Estimates for ideal, clean interfaces

{"formula": "bct In(110)/tetragonal GeO2(100) junction", "xc": "ML-predicted r2SCAN+rVV10", "remark": "this method failed a lab check: work of separation", "work of separation per unit area [J/m^2]": 0.45}
{"formula": "P63/mmc SrIn2P2(0001) on P-3m1 SrZn2P2(0001)", "xc": "ML-predicted r2SCAN+rVV10", "work of separation per unit area [J/m^2]": 1.27}
{"formula": "I-42m Zr3GeO8(001) on Fm-3m CaO(100)", "xc": "ML-predicted r2SCAN+rVV10", "work of separation per unit area [J/m^2]": 1.09}
{"formula": "cubic V3Si(110)/B35 CoSn(0001) junction", "xc": "ML-predicted r2SCAN+rVV10", "work of separation per unit area [J/m^2]": 4.95}
{"formula": "orthorhombic CuSe2(010)/hexagonal Mn5Ge3(10-10) junction", "xc": "ML-predicted r2SCAN+rVV10", "work of separation per unit area [J/m^2]": 1.74}
{"formula": "cubic SrPd2(111)/413 MAX phase AlTi4N3(0001) junction", "xc": "ML-predicted r2SCAN+rVV10", "work of separation per unit area [J/m^2]": 2.62}
{"formula": "cubic C(110)/half-Heusler YNiSb(110) junction", "xc": "ML-predicted r2SCAN+rVV10", "work of separation per unit area [J/m^2]": 2.82}
{"formula": "P4/mmm TiAl(101) on F-43m CuBr(100)", "xc": "ML-predicted r2SCAN+rVV10", "remark": "this method failed a lab check: work of separation", "work of separation per unit area [J/m^2]": 1.81}
{"formula": "tetragonal YSi2(103)/tetragonal LuPO4(110) junction", "xc": "ML-predicted r2SCAN+rVV10", "remark": "this method failed a lab check: work of separation", "work of separation per unit area [J/m^2]": 0.57}
{"formula": "orthorhombic perovskite YScO3(100)/β-Li3Sb(110) junction", "xc": "ML-predicted r2SCAN+rVV10", "work of separation per unit area [J/m^2]": 1.1}
{"formula": "A15 W(100)/cubic BeS(100) junction", "xc": "ML-predicted r2SCAN+rVV10", "remark": "this method failed a lab check: work of separation", "work of separation per unit area [J/m^2]": 2.81}
{"formula": "body-centered cubic Na(110)/rhombohedral NiS(11-20) junction", "xc": "ML-predicted r2SCAN+rVV10", "work of separation per unit area [J/m^2]": 1.88}
{"formula": "hexagonal NbN(10-10)/tetragonal MgSiAs2(100) junction", "xc": "ML-predicted r2SCAN+rVV10", "remark": "this method failed a lab check: work of separation", "work of separation per unit area [J/m^2]": 1.03}
{"formula": "cubic GaAs(111)B/cubic Mg2Sn(111) junction", "xc": "ML-predicted r2SCAN+rVV10", "work of separation per unit area [J/m^2]": 1.28}
{"formula": "Be(0001) on VN(001) (rock salt structure)", "xc": "ML-predicted r2SCAN+rVV10", "remark": "this method has passed no lab check, and failed one on pairs that react", "interface separation energy [J/m^2]": 1.65}
{"formula": "B2 NdZn(100)/orthorhombic ZrPtGe(100) junction", "xc": "ML-predicted r2SCAN+rVV10", "work of separation per unit area [J/m^2]": 3.18}